Formula, Space group, Case, Theory, Remark, Result
AlGa2Cu8, C2/m, -, ML-r²SCAN, -, estimated electronic band gap 0.00 eV
CoNi, Fd-3m, -, "ML-r2SCAN, quasi-harmonic to first order", -, direction-averaged linear expansion coefficient αL(300 K) computed with the r2SCAN functional 10.9 ppm/°C
Ag2Te6Ir6PtAu12, Pmmm, -, ML-r²SCAN, -, Drude plasma frequency 3.35 eV
Sr4Ba2S3O15, Pnnm, -, ML-r2SCAN+U, -, formation energy per atom -2.70 eV/atom
GaBeAsTe, P6_3/mmc, -, ML-r²SCAN, -, incompressibility 60 GPa
Y13La3O24, P1, -, ML-r²SCAN, -, average electron effective mass 0.63 m_0
RbInH4, Pnma, -, ML-r²SCAN, without LO-TO splitting, highest Γ-point phonon frequency 1792 cm⁻¹
PdMgBa6, Amm2, -, ML-r²SCAN, -, estimated electronic band gap 0.00 eV
Hf2Au2O5(21-1) slab, C2, -, ML-r²SCAN, -, surface energy γ 0.95 J/m^2
Sr6CaZrFe6O18(010) slab, Cmc2_1, from the bulk band edges, ML-HSE, -, VBM depth below vacuum 5.88 eV
interface of Zn0.5625Cd0.4375Se with ZnS0.125Te0.875 grown on InP(001), -, -, ML-HSE06 + spin-orbit coupling, this method failed a lab check, valence band discontinuity ΔEv (positive if higher in Zn0.5625Cd0.4375Se) -0.85 eV
NiAl(110)/TaB(101) interface, -, -, ML-r2SCAN+rVV10, this method failed a lab check, interfacial work of separation 3.60 J/m^2
rutile IrO2(110)/tetragonal Na3PaF8(001), -, -, ML-r2SCAN+rVV10 with HSE06 band edges, this method failed a lab check, n-type SBH 1.89 eV
Sr2Si, Pnma, Nb on Si's site, ML-HSE, further charges may be stable, E(+/0) - E_VBM 0.44 eV
Mg2AlN2, P-3m1, -, ML-r2SCAN+rVV10, -, estimated electronic band gap 0.00 eV
marcasite-type CuSe2(010)/tetragonal Si3Ge(110) [diamond structure (100)], -, -, ML-r2SCAN+rVV10, this method failed a lab check, interfacial work of separation 1.75 J/m^2